Within ML-r2SCAN+rVV10 and r2SCAN, LaPSe2S2 [No. 2] is found to have an electron polaron binding of 42 meV. Within ML-r2SCAN+rVV10 and r2SCAN, InY3Te6 [No. 8] is found to have an electron polaron binding of 19 meV.